Approximate values from a learned model for materials that may not exist (not simulated directly):

With ML-r2SCAN+rVV10, we obtain for amorphous C64Si17H14N5 at 2.363 g/cm³ (remark: a learned potential made the glass) an energy of formation ΔEf of 0.29 eV atom⁻¹.

With ML-r2SCAN+rVV10, we obtain for non-crystalline SiC (1.638 g/cc) (remark: a learned potential made the glass) an energy of formation ΔEf of 0.38 eV atom⁻¹.